ML estimates (not first-principles results):

Crystal; Theory; Remark; Schottky barrier Φn [eV]
6H-SiC (0001) contacted by Ni4B3; ML-r2SCAN with HSE06 band edges; this method failed a lab check; 1.3
In2AsP (110) contacted by Hf5Sn3; ML-r2SCAN with HSE06 band edges; this method failed a lab check; -0.1